Estimated by a model fitted to DFT

Q: What does ML-predicted r²SCAN+rVV10 give for orthorhombic LaRh(010) deposited on orthorhombic Ba₅Sb₄(100) (remark: this method failed a lab check: work of separation)?
A: The separation work is 1.02 J m⁻².

Q: What does ML-predicted r²SCAN+rVV10 give for bcc Nb(100) deposited on cubic RuGe(100) (remark: this method failed a lab check: work of separation)?
A: The separation work is 4.47 J m⁻².